Neural-network predictions for real and hypothetical materials (not simulated directly)

[ML-r2SCAN + SOC] monoclinic Hf2 K3 P5 S18 in Cc: valence spin splitting = 0.49 meV
[ML-r2SCAN + SOC] BaLi5YTa4O15 in P-1: valence spin splitting = 0.00 meV
[ML-r2SCAN + SOC] trigonal Cs1 Rb4 S6 Si1 Zr1 in P-3: valence spin splitting = 0.00 meV
[ML-r2SCAN + SOC] rhombohedral Cl8 Pb1 Rb6 in R-3: valence spin splitting = 0.00 meV
[ML-r2SCAN + SOC] monoclinic S6 Sc2 Si1 Tl2 in C2/m: valence spin splitting = 0.00 meV
[ML-r2SCAN + SOC] triclinic Ga1 O8 V2 Y1 in P-1: valence spin splitting = 0.00 meV
[ML-r2SCAN + SOC] triclinic Ca9 I8 O16 Si4 Sn3 in P1: valence spin splitting = 3.66 meV
[ML-r2SCAN + SOC] rhombohedral Mg1 Mo1 O6 Zn2 in R3: valence spin splitting = 16.71 meV
[ML-r2SCAN + SOC] triclinic C20H16Cl2 in P-1: valence spin splitting = 0.00 meV
[ML-r2SCAN + SOC] rhombohedral Bi1 Br6 K2 Rb1 in R3: valence spin splitting = 34.07 meV
[ML-r2SCAN + SOC] AcB3O6 in P21/c: valence spin splitting = 0.00 meV
[ML-r2SCAN + SOC] CuMgF5 in Immm: valence spin splitting = 0.00 meV